{"compound": "zirconium ruthenium telluride (Zr6RuTe2)", "space_group": "P-1", "method": "ML-r2SCAN", "elastic constant C12 [GPa]": 85}
{"compound": "CsVAs2S7", "space_group": "C2", "method": "ML-r2SCAN", "elastic constant C12 [GPa]": 14}
{"compound": "Pt-Au compound Pt5Au3", "space_group": "Cmmm", "method": "ML-r2SCAN", "elastic constant C12 [GPa]": 202}
{"compound": "Sc5GeTe5", "space_group": "C2/m", "method": "ML-r2SCAN", "elastic constant C12 [GPa]": 23}
{"compound": "Zr-Cu-Sn compound Zr3Cu2Sn7", "space_group": "R-3m", "method": "ML-r2SCAN", "elastic constant C12 [GPa]": 65}
{"compound": "yttrium cobalt iron nitride (YCo2FeN)", "space_group": "P4/mmm", "method": "ML-r2SCAN", "elastic constant C12 [GPa]": 92}
{"compound": "Pd-Ni-Sn compound PdNi2Sn4", "space_group": "C2/m", "method": "ML-r2SCAN", "elastic constant C12 [GPa]": 85}
{"compound": "Co-Ni-Mg compound CoNi6Mg", "space_group": "P4/mmm", "method": "ML-r2SCAN", "elastic constant C12 [GPa]": 147}
{"compound": "barium yttrium silver oxide (Ba2YAgO6)", "space_group": "Fm-3m", "method": "ML-r2SCAN", "elastic constant C12 [GPa]": 69}
{"compound": "Rb2S2ICl", "space_group": "P-1", "method": "ML-r²SCAN+rVV10", "elastic constant C12 [GPa]": 11}
{"compound": "Ga-Ru-Zr compound GaRu2Zr3", "space_group": "Cmcm", "method": "ML-r2SCAN", "elastic constant C12 [GPa]": 114}
{"compound": "Ca-Al-Zn compound Ca5AlZn4", "space_group": "P4/mmm", "method": "ML-r2SCAN", "elastic constant C12 [GPa]": 28}